Output of a DFT surrogate

Task: estimate the ML-r2SCAN with HSE06 band edges result for Cl on O's site in BaCa5O6 [C2/m] (in the growth that favours it most) (remark: further charges may be stable).
Answer: formation energy with Fermi level in mid gap 0.8 eV

Q: What does ML-HSE06 hybrid DFT give for non-crystalline As-S-Se (47 at.% S and 6 at.% Se, balance As) (remark: a learned potential made the glass)?
A: The estimated gap without tail states is 2.5 eV.

Q: What does ML-r2SCAN+rVV10 give for 2L-LuAsS4 (remark: this method failed a lab check)?
A: The work of separation is 0.24 J/m².

Task: estimate the ML-r2SCAN meta-GGA result for PbSn3O8 [P-421m, #113].
Answer: estimated band gap 0.7 eV

Q: What does ML-r2SCAN meta-GGA give for CoIr3 [R-3, #148]?
A: The shear modulus is 178 GPa.

Q: What does ML-r2SCAN+rVV10 with HSE06 band edges give for a film of tetragonal Ti5Si4(001) on orthorhombic Sr2SnS4(100) (remark: this method failed a lab check)?
A: The electron barrier is 0.9 eV.

Task: estimate the ML-r2SCAN meta-GGA result for Ba3Hf2Mg4Ni2PdAu2 [P-62m, #189].
Answer: estimated band gap 0.0 eV

Task: estimate the ML-r2SCAN meta-GGA result for Ba21Al8Cu2Si2Ir28 [I-4m2, #119].
Answer: plasma frequency 1.7 eV

Q: What does ML-r2SCAN+rVV10 give for the phosphorene monolayer/Ta2Se interface?
A: The unrelaxed work of separation is 0.4 J/m².

Q: What does ML-r2SCAN meta-GGA give for Rb2BeTiO4 [I-4, #82]?
A: The energy of formation is -2.7 eV per atom.

Q: What does ML-r2SCAN meta-GGA give for As2TeSe2 [Pmn21, #31]?
A: The bulk modulus is 15 GPa.

Q: What does an ML model of a dielectric-dependent hybrid with spin–orbit coupling give for a PbSn0.75Zr0.25O3/calcium stannate heterostructure grown on KTaO3(001) (remark: this method failed a lab check)?
A: The electron barrier from the first layer into the second is 0.3 eV.

Q: What does ML-r2SCAN with HSE06's shift give for non-crystalline Se-Ge-As (18 at.% Ge and 13 at.% As, balance Se) (remark: a learned potential made the glass; this method failed a lab check)?
A: The estimated Tauc gap is 1.7 eV.

Task: estimate the ML-BEEF-vdW, on RPBE's structures result for the (310) surface of Sc4RuAl3 [Im-3m].
Answer: adsorption energy of H by BEEF-vdW -0.9 eV

Task: estimate the ML-r2SCAN meta-GGA result for Sr2Cu4AlSi [P-3m1].
Answer: plasma frequency 5.2 eV

Task: estimate the ML-HSE06 hybrid DFT result for non-crystalline Ga18.6Ta14.4Sc4.9O43.4N18.6 (remark: a learned potential made the glass).
Answer: estimated gap with tail states 3.6 eV